Approximate values: calculated results with some random noise added.

With exchange and correlation described by approximate HSE06, the binding energy Eb (positive = bound) for neutral pair from neutral constituents for the La(Sr)-H(i) associate in antiferrodistortive strontium titanate (remark: sensitive to the host's soft mode; the perfect host can distort, which the reference lacks) is about -0.60 eV.
Here the binding energy Eb (positive = bound) for neutral pair from neutral constituents for the Al(B)-V(B) associate in hexagonal boron nitride (remark: Al_B–v_B(0) has rearranged away from the named sites; v_B can rearrange into a lower defect) is given by approximate HSE06 as about 2.9 eV.
The approximate HSE06 binding energy Eb (positive = bound) for neutral pair from neutral constituents for the Bi(Si)-Sb(Si) associate in diamond cubic silicon (Fd-3m) is about 0.5 eV.
The entry for the Bi(Ge)-Sn(Ge) associate in diamond-cubic germanium records the approximate HSE06 binding energy Eb (positive = bound) for neutral pair from neutral constituents as about 0.44 eV.
For the N(O)-Ti(Hf) associate in ferroelectric orthorhombic hafnium oxide, the binding energy Eb (positive = bound) for neutral pair from neutral constituents at the approximate HSE06 level of theory is 0.3 eV.
We consider the Cl(S)-H(i) associate in 2H-molybdenum disulfide (P63/mmc), for which the approximate HSE06 binding energy Eb (positive = bound) for neutral pair from neutral constituents is about 0.2 eV.
Approximate HSE06 binding energy Eb (positive = bound) for neutral pair from neutral constituents for the N(i)-N(i) associate in alpha-gallium nitride: about 1.78 eV.
For the As(Si)-F(i) associate in diamond cubic silicon (Fd-3m), the binding energy Eb (positive = bound) for neutral pair from neutral constituents expected from approximate HSE06 is about 1.49 eV.
Q: What is the approximate HSE06 binding energy Eb (positive = bound) for neutral pair from neutral constituents for As on the Si site neighboring vanadium on the Si site in 4H-silicon carbide (P63mc)? A: about 1.52 eV.
Density functional theory with approximate HSE06 puts the binding energy Eb (positive = bound) for neutral pair from neutral constituents for Hf on In's site next to interstitial O in bixbyite In2O3 (Ia-3) at 0.91 eV.
With approximate HSE06, the binding energy Eb (positive = bound) for neutral pair from neutral constituents for the P(Ge)-V(O) associate in quartz-type germanium dioxide (remark: P_Ge–v_O(0) is lower with its parts further apart) is -0.37 eV.
If approximate HSE06 is used for Ga on Al's site next to Y on Al's site in alpha-Al2O3 (R-3c), the resulting binding energy Eb (positive = bound) for neutral pair from neutral constituents is 0.13 eV.
The value we adopt for the approximate HSE06 binding energy Eb (positive = bound) for neutral pair from neutral constituents of Na on Sn's site next to Na on Sn's site in α-SnO (P4/nmm) is about 0.20 eV.
Checked the approximate HSE06 binding energy Eb (positive = bound) for neutral pair from neutral constituents for the F(O)-V(Sc) associate in cubic scandium oxide (Ia-3) and got 4.6 eV.
With exchange and correlation described by approximate HSE06, the binding energy Eb (positive = bound) for neutral pair from neutral constituents for La on Zr's site next to a vacancy of O in monoclinic ZrO2 (P21/c) is 4.4 eV.
Density functional theory with approximate HSE06 puts the binding energy Eb (positive = bound) for neutral pair from neutral constituents for the Sb(Si)-F(i) associate in diamond cubic silicon (Fd-3m) at 0.92 eV.
